compound  space group  method  result
PbHfO4  P2/c  ML-DFT-HSE06  ρ_calc 10 g/cm3
Ti7Zn  Fm-3m  ML-DFT-r2SCAN  optical reflectivity R at 633 nm 56 %
Li3TaTeSe3  Cm  ML-r2SCAN with spin–orbit coupling  spin-orbit-induced spin splitting in the valence band 4.2 meV
MnSc2TiS6  R3  ML-r2SCAN+U  bulk modulus divided by modulus of rigidity 2.2